Surrogate-model predictions for real and hypothetical materials.

Calculations on a (11$\bar{2}$3) slab of ordered Hf$_{0.25}$Zr$_{0.75}$W$_{2}$ in R3m, no. 160 with ML-r²SCAN+rVV10 yield a work function of 4.02 eV. Calculations on the (11-26) surface of SrAg2Al in R-3m with ML-r²SCAN+rVV10 yield a work function of 3.30 eV. With ML-r²SCAN+rVV10, we obtain for a (10$\bar{1}$) slab of Na$_{2}$Th$_{4}$Ta$_{2}$WS$_{12}$ in Pm, no. 6 a work function of 3.61 eV. Calculations on the (010) surface of Y2CoIrAl in Imm2 with ML-DFT (r2SCAN) yield a work function of 2.62 eV.